Surrogate-model predictions

At the surrogate HSE06 level, Cl on N's site next to interstitial vanadium (V, which isn't a vacancy) in Si2N2O [Cmc21] (remark: shallow levels aren't counted) shows a (0/-) charge transition level above the VBM of 5.03 eV.
According to ML-estimated HSE06, the Ag_Sc-Cd_Sc pair in cubic Sc2O3 [Ia-3] (remark: shallow levels aren't counted) has a transition level above valence band (-2/-3) of 2.3 eV.
At the estimated HSE06 level, P on Hf's site next to Ti on Hf's site in polar orthorhombic HfO2 (remark: shallow levels aren't counted) shows a +1/0 level, VBM-referenced of 3.72 eV.
According to ML-HSE06, an interstitial Fe atom as a nearest neighbour of the Si-on-N substitution in wurtzite GaN (remark: shallow levels aren't counted) has a ε(+2/+1) − E_V of 0.93 eV.
At the ML-estimated HSE06 level, the Ga_O-Hf_Si pair in low quartz (SiO2) (remark: shallow levels aren't counted) shows a +3/+2 level, VBM-referenced of 1.81 eV.
According to ML-predicted HSE06, the nearest-neighbour pair of Cu at a site normally held by Zr and C occupying one O site in HfZrO4 [Pc] (an ordered alloy) (remark: shallow levels aren't counted) has a ε(+5/+4) − E_V of 1.09 eV.
At the ML-predicted HSE06 level, interstitial Li next to interstitial O in rutile GeO2 (remark: shallow levels aren't counted) shows a transition level above valence band (+1/-1) of 2.46 eV.
At the ML-estimated HSE06 level, the C_O-Fe_i complex in alpha-Al2O3 (remark: shallow levels aren't counted) shows a position of the -1/-2 level above the VBM of 6.23 eV.
According to estimated HSE06, Re on the Ti site next to an extra, interstitial Mn atom in rutile TiO2 [P42/mnm] (remark: shallow levels aren't counted) has a ε(+6/+5) referenced to the valence band edge of 1.46 eV.
At the ML-HSE06 level, an extra Na atom between lattice sites directly beside Mg at a site normally held by Si in diamond cubic Si [Fd-3m] (remark: shallow levels aren't counted) shows a location of ε(0/-1) above the valence band edge of 0.26 eV.
At the surrogate HSE06 level, the Zr_O-Cl_i complex in monoclinic ZrO2 [P21/c] (remark: shallow levels aren't counted) shows a 0/-1 thermodynamic level (from VBM) of 4.05 eV.
According to estimated HSE06, the first-neighbour pair formed by the F_O substitutional defect and the C-on-O substitution in MgO [Fm-3m] (remark: shallow levels aren't counted) has a transition level above valence band (+5/+3) of 1.24 eV.